# ML estimates for possibly hypothetical materials

formula, functional, remark, formation energy [eV/atom]
amorphous Y51Ti49 oxide, ML-r2SCAN+rVV10, a learned potential made the glass, -3.6
amorphous Cu74Mo26, ML-r2SCAN, a learned potential made the glass, 0.3
glassy lithium tungsten germanium oxide (Li₀.₇₄W₀.₁₄Ge₀.₁₂O₁.₀₃), ML-r2SCAN+rVV10, a learned potential made the glass, -2.3
glassy gallium zinc tungsten silicon oxide (Ga₀.₃₇Zn₀.₂₇W₀.₂₅Si₀.₁₁O₁.₇₉₅), ML-r2SCAN+rVV10, a learned potential made the glass, -2.1
"glassy SiAlZrBON (21.7 at.% Si, 9.9 at.% Al, 4.2 at.% Zr, 2.3 at.% B, 45.1 at.% O and 16.7 at.% N)", ML-r2SCAN+rVV10, a learned potential made the glass, -2.5
amorphous As44Sb28Se21Te7, ML-r2SCAN+rVV10, a learned potential made the glass, 0.0
glassy silicon tellurium boron titanium oxide (Si₀.₄₄Te₀.₂₆B₀.₂₁Ti₀.₀₉O₁.₈₉₅), ML-r2SCAN+rVV10, a learned potential made the glass, -2.4
glassy ITZO (Sn:Zn:In = 47:30:23), ML-r2SCAN+rVV10, a learned potential made the glass, -1.7
"glassy TiAlON (31.3 at.% Ti, 4.7 at.% Al, 52.5 at.% O and 11.5 at.% N)", ML-r2SCAN+rVV10, a learned potential made the glass, -2.9
"a-Ni-B-Fe-Ga (28 at.% B, 22 at.% Fe and 4 at.% Ga, balance Ni)", ML-r2SCAN, a learned potential made the glass, -0.1
amorphous Ta78Ga17P5 oxide, ML-r2SCAN+rVV10, a learned potential made the glass, -2.9
"glassy HfMgON (22.9 at.% Hf, 19.5 at.% Mg, 42.7 at.% O and 15 at.% N)", ML-r2SCAN+rVV10, a learned potential made the glass, -2.9
"glassy C:H (39 at.% H, ρ = 2.347 g/cm³)", ML-r2SCAN+rVV10, a learned potential made the glass, 0.3
"a-Fe-Ta-P (23 at.% Ta and 14 at.% P, balance Fe)", ML-r2SCAN, a learned potential made the glass, -0.1
amorphous O53Si27Al20 oxide, ML-r2SCAN+rVV10, a learned potential made the glass, -2.8
"glassy Se-Te-As (35 at.% Te and 11 at.% As, balance Se)", ML-r2SCAN+rVV10, a learned potential made the glass, 0.1